crystal	functional	remark	low-frequency dielectric constant
Sn$_{0.35}$Se$_{0.65}$ glass	ML-r2SCAN	a learned potential made the glass	21
Al$_{0.67}$H$_{0.33}$ glass (1.839 g/cc)	ML-r2SCAN	a learned potential made the glass	12
Si$_{0.81}$Mg$_{0.1}$B$_{0.09}$O$_{1.86}$ glass	ML-r2SCAN	a learned potential made the glass	4.3
Al$_{0.73}$Zr$_{0.16}$Hf$_{0.11}$O$_{1.64}$ glass	ML-r2SCAN	a learned potential made the glass	12
amorphous Ti77Al13Nb5Bi5 oxide	ML-r2SCAN	a learned potential made the glass	28
amorphous In68Si19Zr13 oxide	ML-r2SCAN	a learned potential made the glass	15
Ta$_{0.62}$Ge$_{0.18}$Si$_{0.13}$Ti$_{0.07}$O$_{2.31}$ glass	ML-r2SCAN	a learned potential made the glass	13
amorphous Pb42Se12Te46	ML-r2SCAN	a learned potential made the glass	34